compound & symmetry & case & theory & remark & result \\
\hline
HoCo2Ge2 & I4/mmm & - & ML-DFT-r2SCAN & - & α$_V$/3 at 300 K 10.3 10⁻⁶/K \\
tetragonal magnesium silicon arsenide (001)/orthorhombic phosphorus pentoxide (100) & - & - & ML-r²SCAN+rVV10 with HSE06 band edges & - & valence band lineup (MgSiAs$_2$ measured from P$_2$O$_5$) 5.76 eV \\
Pr$_2$NiMo$_2$P$_{25}$Rh$_8$ & P1, no. 1 & - & ML-r²SCAN, quasi-harmonic to first order & - & r2SCAN-calculated average linear thermal expansivity at T = 300 K 6.9 10⁻⁶/K \\
nickel monoaluminide (110)/germanium dioxide (110) (rutile structure) & - & - & ML-r²SCAN+rVV10 with HSE06 band edges & - & Schottky barrier to the conduction band 0.68 eV \\
single-layer tin selenide/ruthenium aluminide (110) & - & - & ML-r²SCAN+rVV10 with HSE06 band edges & this method failed a lab check & Schottky barrier to the conduction band 0.69 eV \\
amorphous Si87Al13 oxynitride with 81% N & - & - & ML-r²SCAN with HSE06's shift & a learned potential made the glass; this method failed a lab check & estimated optical band gap E$_g$ from the Tauc plot 4.77 eV \\
rhombohedral bismuth selenide (0001)/cubic barium fluoride (111) & - & - & ML-r²SCAN+rVV10 with HSE06 band edges & - & valence band lineup (Bi$_2$Se$_3$ measured from BaF$_2$) 3.19 eV \\
Pd$_2$ZrIn & Fm$\bar{3}$m, no. 225 & - & ML-DFT-r2SCAN & - & plasma frequency ω$_p$ 4.44 eV \\
Co$_3$Bi on a hafnium oxide substrate & - & - & ML-DFT-r2SCAN & a learned potential made the glass & unrelaxed work of separation 0.20 J/m^2 \\
a-SiTiZrON (22.1 at.% Si, 7.9 at.% Ti, 5.7 at.% Zr, 50.2 at.% O and 14.1 at.% N) & - & - & ML-r²SCAN+rVV10 & a learned potential made the glass & ΔE$_{form}$ -2.66 eV/atom \\
Rh$_2$WO$_6$ & P4$_2$/mnm, no. 136 & - & ML-DFT-r2SCAN & - & estimated energy gap 0.06 eV \\
GaGe(101) surface & Pnma, no. 62 & - & ML-r²SCAN+rVV10 & - & E$_{vac}$ − E$_F$ 4.52 eV \\
Ti$_3$AlSi$_2$ & P4/mmm, no. 123 & - & ML-DFT-r2SCAN & without LO-TO splitting & highest Γ-point phonon frequency 425 cm-1 \\
CuZn(110)/silicon nitride (10$\bar{1}$0) (β-silicon nitride structure) & - & - & ML-r²SCAN+rVV10 with HSE06 band edges & - & Schottky barrier to the conduction band 3.57 eV \\
cubic zinc telluride (100)/antiferroelectric lead zirconate (100), coincidence cell 2 & - & - & ML-r²SCAN+rVV10 with HSE06 band edges & - & valence band lineup (ZnTe measured from PbZrO$_3$) 1.14 eV \\
CuSi$_2$Ag$_3$ & Imm2, no. 44 & pair of Cu_Si and Si_Cu antisite defects, charge: 0 & ML-DFT-r2SCAN & - & formation energy of a close antisite pair 0.29 eV \\
In0.5625Al0.4375P/InAs on ZnSe(001) & - & - & ML-HSE06 with spin–orbit coupling & this method failed a lab check & conduction band lineup (InAs measured from In$_{0.5625}$Al$_{0.4375}$P) -0.84 eV \\
Mn(OH)2 & P-3m1 & - & ML-DFT-HSE06 & - & optical dielectric constant 2.96 \\
amorphous Hf53Ti31Si16 oxide & - & - & ML-DFT-r2SCAN & a learned potential made the glass & static dielectric constant ε$_0$ 17.5 \\
bilayer InOCl & - & - & ML-r²SCAN+rVV10 & this method failed a lab check & energy per unit area required to separate the layers 0.211 J/m^2 \\
nickel containing dissolved strontium at 600 kelvin & - & - & ML-DFT-r2SCAN & - & intergranular segregation free energy -2.19 eV \\
P-3m1 ZrTe2(0001) on F-43m GaP(110) & - & - & ML-r²SCAN+rVV10 with HSE06 band edges & this method failed a lab check & Schottky barrier to the conduction band 1.47 eV \\
NaZnFeBi$_2$(116) surface & I$\bar{4}$m2, no. 119 & - & ML-r²SCAN+rVV10 & - & surface energy γ 0.46 J/m^2 \\
ZrIrSn & P$\bar{6}$2c, no. 190 & pair of Ir_Sn and Sn_Ir antisite defects, charge: 0 & ML-DFT-r2SCAN & - & formation energy of a close antisite pair 2.29 eV \\